Rough figures, taken from calculations and perturbed at random

approximate HSE06 gives a nearest-neighbor pair of Sn on the Ge site and a S atom occupying a Ge site in Ge-I a binding energy (positive if they attract) (Fermi level at the valence band's top) of 0.25 eV.
approximate HSE06 predicts that the nearest-neighbour configuration of Y substituting for Al and substitutional Si on the Al site in wurtzite AlN has a binding energy (attraction positive) for Si_Al(-1) + Y_Al(0) → Si_Al–Y_Al(-1) of 0.55 eV.
approximate HSE06 predicts that P on N's site next to interstitial N in wurtzite GaN has a complex binding energy, P_N(0) + N_i(+1) → P_N–N_i(+1) of 0.16 eV.
approximate HSE06 predicts that the 1NN complex of La on the Hf sublattice with one Al atom in place of a host Si atom in hafnon (HfSiO4) (remark: Al_Si–La_Hf can rearrange into a lower defect) has a fixed-charge binding energy (q = -1) of 0 eV.
approximate HSE06 gives substitutional Sn on the Si site in the first coordination shell of Sn on the Si sublattice in diamond cubic Si a charge-conserving binding energy for Sn_Si(0) + Sn_Si(0) → Sn_Si–Sn_Si(0) of 0.02 eV.
approximate HSE06 gives the nearest-neighbour configuration of a single N atom replacing O and substitutional N on the O site in ferroelectric orthorhombic HfO2 a reaction energy gain for N_O(-1) + N_O(-1) → N_O–N_O(-2) of -0.39 eV.
approximate HSE06 predicts that a complex of Hf replacing an Al atom and Y replacing an Al atom in corundum (Al2O3) (remark: some electrons of Hf_Al–Y_Al(-2) may be the host's own; some electrons of Hf_Al(-2) may be the host's own) has a binding energy (attraction positive) for Hf_Al(-2) + Y_Al(0) → Hf_Al–Y_Al(-2) of 0.86 eV.
approximate HSE06 gives the nearest-neighbour configuration of the F_O substitutional defect and Nb at a site normally held by Zr in monoclinic ZrO2 a binding energy of the pair in charge state 0 of 0.21 eV.
approximate HSE06 gives the Li_Be-H_i pair in wurtzite BeO (space group P63mc) a binding energy at E_F = mid-gap of 1.19 eV.
approximate HSE06 gives a complex of Sc replacing a Si atom and Ti in place of one Si atom in 4H-SiC (space group P63mc) a binding energy of the complex formed via Sc_Si(0) + Ti_Si(0) → Sc_Si–Ti_Si(0) of 0.59 eV.
approximate HSE06 predicts that the Al_Zn-Si_Zn complex in wurtzite ZnO (space group P63mc) has a neutral-state association energy of -0.57 eV.
approximate HSE06 predicts that H at an interstitial site and a vacancy on the O sublattice on neighbouring sites in Cu2O (space group Pn-3m) (remark: the atom fills the vacancy) has a charge-conserving binding energy for v_O(0) + H_i(+1) → v_O–H_i(+1) of 1.22 eV.